Wherever a method is named below, the value is a machine-learned estimate of what it would give, not a calculation or measurement. Some random noise has been added.

The ML-r2SCAN data give the film-substrate work of separation (including relaxation, with the impurity remaining on the surface where it is more stable) for the Au(111)/Ta2Si(112) (CuAl2 structure) junction incorporating B at a dose of 1.4e15 cm^-2 (remark: not checked against measurements) as about 2.1 J/m2.
Note that the ML-r2SCAN+rVV10 relaxed adhesion energy (work per area to split the interface, minimized over which surface keeps the impurity) for a layer of Be(0001) on a substrate of Ti-ended aluminium diboride-type TiB2(0001) with 6.3e14 atoms/cm² of N sandwiched between them (remark: this method has passed no lab check, and failed one on pairs that react) is about 3.9 J/m2.
Question: For a film of In(101) on molybdenum disilicide-type WSi2(001) with 3.6 atoms of Cl per square nanometre at the interface (remark: not checked against measurements), what is the work of separation (relaxed, with the impurity staying on whichever surface gives the lower energy) in ML-r2SCAN? Answer: 0.59 J/m2.
Going by ML-r2SCAN, the film-substrate work of separation (including relaxation, with the impurity remaining on the surface where it is more stable) for an interface holding 0.83 ML of Mn between CuAu(101) and rock salt-type LiF(001) (remark: not checked against measurements) should be 0.9 J/m².
Q: What is the ML-r2SCAN+rVV10 interfacial work of separation for an overlayer of Al(001) on rock salt-type LiF(001) with S at 12.7 atoms per nm² at the buried interface (remark: this method failed a lab check: a work of adhesion's change between two substrates)? A: 0.3 J/m2.
Based on ML-r2SCAN, the relaxed separation work (lower of the values for leaving the impurity on the film or on the substrate) for In(101) bonded to Sr-ended cubic perovskite-type SrVO3(001) with 9.6 atoms of B per square nanometre in between (remark: not checked against measurements) is estimated at 0.9 J/m².
Result for Rh(111)/lithiophosphate-type Li3PO4(110) with H at a dose of 2.6e14 cm^-2 between film and substrate (remark: not checked against measurements), ML-r2SCAN level, impurity-modified work of separation: 0.3 J/m².
With exchange and correlation described by ML-r2SCAN, the relaxed separation work (lower of the values for leaving the impurity on the film or on the substrate) for the Sb(0001)/anti-CdI2-type Ta2C(01-11) interface after the addition of a sheet density of 8.2e14 P atoms per cm² (remark: not checked against measurements) is about 0.1 J/m2.
The value we adopt for the ML-r2SCAN work of separation after relaxation of Zr-ended CaZrO3(010) (orthorhombic perovskite structure) coated with Ru(0001), with 1/4 ML of N at the boundary (remark: not checked against measurements) is 0.9 J/m2.
The predicted relaxed film-substrate work of separation for Pt(111) bonded to corundum-type Al2O3(0001) with 1.2e15 H atoms per square centimetre in between (remark: not checked against measurements), using ML-r2SCAN, is 1.07 J/m².
We report the ML-r2SCAN relaxed film-substrate work of separation for an overlayer of Bi(0001) on N-ended tungsten carbide-type TaN(10-12) with an amount of F equivalent to 1 ML at the buried interface (remark: not checked against measurements) as 0.1 J/m2.
In the ML-r2SCAN+rVV10 description of an overlayer of Ag(111) on fluorite-type NiSi2(111) with F at an areal density of 14.0 nm^-2 at the buried interface (remark: this method has passed no lab check, and failed one on pairs that react), the work of separation (relaxed separated slabs minus the joined interface, per unit area, with the impurity on its preferred side) is 0.68 J/m2.
Density functional theory with ML-r2SCAN puts the relaxed interfacial work of separation for the Ta(110)/rock salt-type ZrN(001) interface after the addition of 1.3e15 atoms/cm² of Al (remark: not checked against measurements) at 1.6 J/m2.
The table lists the ML-r2SCAN relaxed work of adhesion for Pt(001) bonded to X1 oxyorthosilicate-type La2SiO5(100) with 6.7 F atoms per square nanometre in between (remark: not checked against measurements) as 0.9 J/m².
